Estimated by a model fitted to DFT

Q: What does estimated HSE06 give for the Ti_Hf-H_i complex in monoclinic HfO2 in P21/c (remark: shallow levels aren't counted)?
A: The 0/-2 level relative to the VBM is 4.39 eV.